Surrogate-model predictions for known or invented materials

(001)-oriented Rb₄GeS₄ surface in P4₂/nmc, tetragonal, from the bulk band edges / ML-HSE06 / electron affinity 0.68 eV
(100)-oriented Sr₂SiO₄ surface in C2/c, monoclinic, from the bulk band edges / ML-HSE06 / electron affinity -0.16 eV
(301)-oriented Rb₂LiGeF₇ surface in P4/mbm, tetragonal, from the bulk band edges / ML-r²SCAN / electron affinity 1.60 eV
(010)-oriented Ag₂GaScSe₄ surface in Pbcn, orthorhombic, from the bulk band edges / ML-HSE06 / electron affinity 4.20 eV